Output of a DFT surrogate for possibly hypothetical materials (not first-principles results)

* Ba<sub>3</sub>Ca<sub>3</sub>SiGe<sub>2</sub>O<sub>12</sub> (space group No. 8): ML-r²SCAN G 39.5 GPa
* Sr<sub>2</sub>Mo<sub>2</sub>O<sub>5</sub> (space group No. 63): ML-r²SCAN predicted bandgap energy 0.08 eV
* monoclinic ReK₂S₄ (space group P2₁/m): ML-HSE06 predicted bandgap energy 0.53 eV
* Pt2Si on 6H-SiC(0001): ML-r²SCAN with HSE06 band edges (remark: this method failed a lab check) n-type Schottky barrier height 1.54 eV